Compound  Method  Remark  Result
zinc in silver at 400 K  ML-DFT (r2SCAN)  -  Gibbs free energy of grain boundary segregation -0.13 eV
amorphous Mo51Ge37Al8Y4 oxide  ML-r2SCAN+rVV10  a learned potential made the glass  ΔE_form -2.20 eV atom⁻¹